These calculated values have been blurred a little, so none is exact.

The approximate HSE06 + SOC number for the segregation energy relative to the bulk of B for Si in plane 4 (site 2, with 4 Si as neighbours) at a contact of amorphous Ti0.50Si0.50 on Si, sample 10 is about -0.64 eV.
Applied to tin incorporated on the silicon site surrounded by 3 Ti, 2 Ge and 1 Si (plane 1, site 1) in sample 3 of Si0.5Ge0.5 contacted with amorphous Ti0.62(Si,Ge)0.38, approximate r2SCAN (VASP, relaxed, k points: 4, spin orbit: False) gives the segregation energy relative to the bulk as about -0.5 eV.
Approximate HSE06 + SOC puts the segregation energy relative to the bulk for P_Si at the a-Co0.50Si0.50/Si contact (plane 3, site 1, 4 Si neighbours, sample 2) at about -1.0 eV.
The predicted segregation energy relative to the bulk for the In-on-Si defect in atomic layer 4 (site 8, next to 4 Si atoms) of the Si/amorphous Ti0.50Si0.50 junction, wide sample 9, using approximate r2SCAN (VASP, relaxed), is -0.71 eV.
Estimated segregation energy relative to the bulk for phosphorus incorporated on the silicon site surrounded by 2 Ti, 2 Ge and 2 Si (plane 1, site 3) in sample 4 of Si0.5Ge0.5 contacted with amorphous Ti0.33(Si,Ge)0.67 (approximate r2SCAN (VASP, relaxed, force limit: 0.01)): -0.23 eV.
System: Se for Si in plane 1 (site 3, with 6 Ti and 2 Si as neighbours) at a contact of amorphous Ti0.50Si0.50 on Si, sample 11; functional: approximate HSE06 (Ansatz, unrelaxed); segregation energy relative to the bulk: -1.98 eV.
At the approximate r2SCAN (VASP, unrelaxed) level, the segregation energy relative to the bulk for Sb_Si at the a-Ni0.50Si0.50/Si contact (plane 3, site 3, 4 Si neighbours, sample 4) is about -0.95 eV.
[approximate r2SCAN (VASP, unrelaxed, k points: 4, spin orbit: False)] The segregation energy relative to the bulk for Sb for Si in plane 4 (site 3, with 4 Si as neighbours) at a contact of amorphous Ni0.50Si0.50 on Si, sample 4 is -0.77 eV.
For Sb at film void site 2 (neighbors Ti ×3, Si ×6) in a-Ti0.50Si0.50/Si contact stack sample #1, the segregation energy relative to the bulk at the approximate HSE06 + SOC level of theory is -0.42 eV.
